Estimates from a network trained on simulations for materials that may not exist.

* melt-quenched amorphous Si–C–N (48 at.% Si, 6 at.% C and 46 at.% N, mass density 2.334 g cm⁻³): ML-r2SCAN+rVV10 (remark: a learned potential made the glass) formation energy -0.71 eV per atom
* defect chalcopyrite ZnAl₂Te₄ (100) on an orthorhombic LaScO₃ (111) substrate: ML-r2SCAN+rVV10 (remark: this method failed a lab check) separation work 0.34 J m⁻²
* Ba3Zr3Pd2O2 in P1: ML-r²SCAN estimated band gap Eg 0.00 eV
* CdNiO₂ in Fd3̄m, #227, (111) surface, from the bulk band edges: ML-HSE06 VBM depth below vacuum 5.16 eV